Calculated results with some random noise added

alpha-SnO (space group P4/nmm), Ga at a site normally held by Sn as a nearest neighbour of one Ga atom in place of a host Sn atom; approximate HSE06; transition level above valence band (+2/0) 0.1 eV
polar orthorhombic HfO2, substitutional La on the Hf site with C on the O sublattice as its nearest neighbour; approximate HSE06 (remark: the host may rearrange around C_O–La_Hf(+5); C_O–La_Hf(+5) may not be converged); +5/+1 ionization level above the VBM 2.62 eV